Estimates from a network trained on simulations for materials that may not exist (not simulated directly).

compound	symmetry	system	functional	remark	(0/+1) charge transition level above the VBM [eV]
Y2BaSi2O7F2	P-1, no. 2	palladium incorporated on the barium sublattice	ML-r2SCAN with HSE06 band edges	further charges may be stable	1.29
SiAs4Se8	F-43m, no. 216	hydrogen interstitial	ML-DD-RSH-CAM	further charges may be stable	0.97
CuSrSbOSe2	P2_1/m, no. 11	fluorine incorporated on the oxygen sublattice	ML-r2SCAN with HSE06 band edges	further charges may be stable	1.20
LaNb3O9	Cmcm	interstitial O	ML-r2SCAN with HSE06 band edges	further charges may be stable	1.36
MgSiAsP	Cc, no. 9	silicon antisite on the magnesium site	ML-r2SCAN with HSE06 band edges	further charges may be stable	1.49
thallium copper vanadium sulfide TlCu2VS4	P-1, no. 2	vanadium monovacancy	ML-DFT-HSE06	further charges may be stable	0.37
barium strontium vanadium oxide Ba6Sr4V6O25	P3, no. 143	phosphorus incorporated on the oxygen sublattice	ML-DFT-HSE06	further charges may be stable	2.72
barium zinc arsenide Ba2ZnAs2	Ibam, no. 72	native zinc interstitial	ML-DFT-HSE06	further charges may be stable	0.84
La2S3	Immm	interstitial Li	ML-r2SCAN with HSE06 band edges	further charges may be stable	2.42
LuVO4	I41/amd	C on O's site	ML-r2SCAN with HSE06 band edges	further charges may be stable	2.88
IrTcIn2Se2S3	Cc, no. 9	native indium interstitial	ML-r2SCAN with HSE06 band edges	further charges may be stable	1.33
mercury cadmium telluride HgCd3Te4	P-43m, no. 215	gallium incorporated on the cadmium sublattice	ML-r2SCAN+rVV10 with HSE06 band edges	further charges may be stable	1.11